ML estimates for materials that may not exist (not calculations)

TaZn2Se3S2 in Pmmm by ML-r2SCAN+D4 → estimated E_gap 0.0 eV
Gd2IrHg in Fm-3m by ML-r2SCAN+rVV10 → estimated E_gap 0.0 eV
ScMn2Co4NiN8 in R3m by ML-DFT-PBEsol → estimated E_gap 0.0 eV
Co2TeO6 in P-31m by ML-r2SCAN+U → estimated E_gap 2.1 eV
CaCdSi2P4 in P-1 by ML-r2SCAN+rVV10 → estimated E_gap 1.1 eV
TiPd2Au2 in P2/m by ML-DFT-r2SCAN → estimated E_gap 0.0 eV
Nb4TeOs3O16 in P2/c by ML-DFT-r2SCAN → estimated E_gap 0.2 eV
ordered Hg0.5Zn0.5O in C2/c by ML-DFT-r2SCAN → estimated E_gap 1.6 eV
Y2V4Ga3C3 in C2/c by ML-DFT-r2SCAN → estimated E_gap 0.0 eV
Sr2Cu7Ti in P-4m2 by ML-DFT-r2SCAN → estimated E_gap 0.0 eV
YMnO2(AsO3) in P3 by ML-r2SCAN+U → estimated E_gap 2.2 eV
K2Y2Sn5Pb5O24 in P4_2cm by ML-r2SCAN+rVV10 → estimated E_gap 1.0 eV
MgAl12Ni3O20 in P3 by ML-DFT-r2SCAN → estimated E_gap 0.3 eV
dibasic lead sulfate (Pb3O2(SO4)) in P2_1/m by ML-r2SCAN+rVV10 → estimated E_gap 3.1 eV
Gd2Y2Ti2TeO7F4 in P-1 by ML-DFT-r2SCAN → estimated E_gap 1.1 eV
La6Bi3Te2Se in C2/m by ML-r2SCAN+rVV10 → estimated E_gap 0.0 eV